Properties predicted by machine learning for real and hypothetical materials:

ML-DFT-HSE06 run on KNaNd2Mo4O16 in Cm, (010) surface, from the bulk band edges (remark: 4f levels left out) finished: ionization potential = 8.3 eV
ML-r²SCAN+U run on tetragonal GaMoO4(100) in I4_1md, from the bulk band edges finished: ionization potential = 6.8 eV